Rough figures, taken from calculations and perturbed at random.

As for La on Hf's site next to interstitial Cu in monoclinic HfO2 (P21/c), the pairing energy for neutral defects (positive if bound) with approximate HSE06 comes out at about 5.15 eV.
Within approximate HSE06, the pairing energy for neutral defects (positive if bound) for a complex of Al-site Sc and Al-site Be in w-AlN comes to 0.08 eV.
Within approximate HSE06, the pairing energy for neutral defects (positive if bound) for O on As's site next to Si on Al's site in zinc-blende AlAs (F-43m) comes to about 1.45 eV.
As for a complex of an interstitial F atom and Ga-site Be in α-GaN (remark: Be_Ga–F_i can rearrange into a lower defect; F_i can rearrange into a lower defect), the pairing energy for neutral defects (positive if bound) with approximate HSE06 comes out at about 2.48 eV.
Note on a complex of La-site Sr and O-site N in hexagonal La2O3 (P-3m1, No. 164) (remark: the host may rearrange around N_O–Sr_La(0)): pairing energy for neutral defects (positive if bound) with approximate HSE06 is about 1.62 eV.
Evaluating the pairing energy for neutral defects (positive if bound) for Hf on Al's site next to Li on Al's site in wurtzite AlN (P63mc) with approximate HSE06 gives 4.1 eV.
Approximate HSE06 pairing energy for neutral defects (positive if bound) for Si on Hf's site next to a vacancy of O in HfO2 (Pca21): 0.70 eV.
The pairing energy for neutral defects (positive if bound) that approximate HSE06 assigns to a complex of Hf-site Ti and Hf-site Mg in HfZrO4 (hafnium zirconium oxide) (Pc, No. 7, ordered alloy) (remark: the host may rearrange around Mg_Hf(0)) is about 0.1 eV.
Turning to a complex of an O vacancy and an O vacancy in monoclinic HfO2, the approximate HSE06 pairing energy for neutral defects (positive if bound) amounts to about -0.36 eV.
Evaluating the pairing energy for neutral defects (positive if bound) for a complex of an interstitial H atom and Ca-site Y in fluorite CaF2 with approximate HSE06 gives 3.8 eV.
Our approximate HSE06 estimate of the pairing energy for neutral defects (positive if bound) for a complex of W-site Ta and Se-site O in 2H-WSe2 is 0.5 eV.
In approximate HSE06, the pairing energy for neutral defects (positive if bound) associated with a complex of a substitutional Si atom and a substitutional Be atom in diamond (C) is 2.7 eV.
